Read every value below as a machine-learned estimate of what the stated method would give, not as a calculation or measurement. Some random noise has been added.

Evaluating the incremental binding energy (separate cluster and interstitial minus the combined complex, all neutral) for the defect in Ge (Fd-3m) made by adding the B_i defect to the vacancy-centred Mg3V cluster with ML-HSE06 gives about 2.2 eV.
When the vacancy-centred GeZn3V cluster in Si is treated with ML-HSE06, the total neutral-cluster binding energy is 5.9 eV.
Method: ML-HSE06; property: attachment energy (one extra neutral interstitial joining a neutral cluster, positive if bound); structure: a single B interstitial trapped by a cluster of four C substituted next to a vacancy in germanium; value: 4.0 eV.
For reference, the ML-HSE06 neutral-pair binding energy (positive when the pair is more stable than its separate neutral parts) for W on the Ge sublattice next to one Mo atom in an interstitial position in germanium is 2.3 eV.
For the overall cluster binding energy (all species neutral, positive when more stable than the fully separated parts) of the BiMgV complex in germanium, ML-HSE06 yields 3.7 eV.
ML-HSE06 predicts the incremental binding energy (separate cluster and interstitial minus the combined complex, all neutral) for one Hf atom in an interstitial position attached to the P2V complex in Si to be 3.2 eV.
In ML-HSE06, the neutral-state binding energy associated with Cu at a site normally held by Ge in the first coordination shell of a single N atom replacing Ge in germanium is about 1.5 eV.
Estimated total cluster binding energy for a single MgSe3V defect in Si (Fd-3m) (remark: all defects neutral) (ML-HSE06): 9.5 eV.
The entry for an interstitial Fe atom trapped by a complex of one vacancy and three Se on adjoining lattice sites in Ge (Fd-3m) records the ML-HSE06 attachment energy (one extra neutral interstitial joining a neutral cluster, positive if bound) as about 1.77 eV.
We consider a single O interstitial immediately neighbouring O on the Ge sublattice in germanium (remark: all defects neutral), for which the ML-HSE06 defect-pair binding energy is 1.7 eV.
System: the nearest-neighbour pair of the Ag_Ge substitutional defect and W occupying one Ge site in SiGe (F-43m); functional: ML-HSE06; pair dissociation energy (energy needed to split the neutral pair into isolated neutral defects): about 0.6 eV.
